| Crystal | Space group | System | Method | Remark | Result |
|---|---|---|---|---|---|
| Sr4Si2PdAu3 | Fdd2, No. 43 | - | ML-r2SCAN | - | E_form -0.71 eV per atom |
| MgTiO3(0001)/Y(0001) interface | - | - | ML-r2SCAN+rVV10 | this method failed a lab check | interfacial work of separation 2.59 J/m² |
| KNd(SO4)2·H2O | P21/c, No. 14 | - | ML-r2SCAN | - | shear modulus 21.2 GPa |
| arsenic triselenide (As2Se3) | C2/m, No. 12 | C_As defect, Δμ at the growth limit of lowest defect ΔHf | ML-r2SCAN+rVV10 with HSE06 band edges | further charges may be stable | E_form (EF at midgap) 2.30 eV |